Estimates for ideal, clean interfaces

film of molybdenum disilicide (110) on bismuth(01-15) by ML-estimated r2SCAN+rVV10 => interface separation energy 1.33 J m⁻²
film of niobium diarsenide (20-1) on platinum(100) by ML-estimated r2SCAN+rVV10 => interface separation energy 3.56 J m⁻²
film of titanium(III) oxide (01-12) on PrHg(110) by ML-estimated r2SCAN+rVV10 => interface separation energy 1.53 J m⁻²
film of Fe3Al2Si4(021) on molybdenum(100) by ML-estimated r2SCAN+rVV10 => interface separation energy 4.52 J m⁻²
lanthanum(111) coating on tantalum pentoxide (100) by ML-estimated r2SCAN+rVV10 (remark: this method failed a lab check: a work of adhesion's change between two substrates) => work of interfacial separation per unit area 1.7 J m⁻²
film of hafnium(0001) on Mg2NF(101) by ML-estimated r2SCAN+rVV10 (remark: this method failed a lab check: work of separation) => interface separation energy 1.67 J m⁻²
I-43d Y2C3(110) on P63/mmc Os(0001) by ML-estimated r2SCAN+rVV10 => interface separation energy 2.88 J m⁻²
film of Ta4AlC3(0001) on potassium bromate (11-20) by ML-estimated r2SCAN+rVV10 (remark: this method failed a lab check: work of separation) => interface separation energy 6.57 J m⁻²
Fm-3m Rh2P(110) on P4/nmm Ta2Se(001) by ML-estimated r2SCAN+rVV10 => interface separation energy 0.88 J m⁻²
Im-3m K(110) on Fm-3m HoS(100) by ML-estimated r2SCAN+rVV10 => interface separation energy 0.5 J m⁻²
film of zinc silicon arsenide (110) on indium(I) bromide (110) by ML-estimated r2SCAN+rVV10 => interface separation energy 0.49 J m⁻²
film of tungsten diboride (0001) on SrSn(010) by ML-estimated r2SCAN+rVV10 => interface separation energy 1.86 J m⁻²
P4132 Nb3Al2C(100) on I41md NbAs(001) by ML-estimated r2SCAN+rVV10 => interface separation energy 4.54 J m⁻²
Fm-3m SrCl2(110) on Ibam Ba2ZnSb2(010) by ML-estimated r2SCAN+rVV10 => interface separation energy 0.41 J m⁻²
film of boron arsenide (110) on Na4OI2(001) by ML-estimated r2SCAN+rVV10 => interface separation energy 0.27 J m⁻²
AgMg(110) on CaSnO3(001) (orthorhombic perovskite structure) by ML-estimated r2SCAN+rVV10 (remark: this method failed a lab check: a work of adhesion's change between two substrates) => work of interfacial separation per unit area 1.8 J m⁻²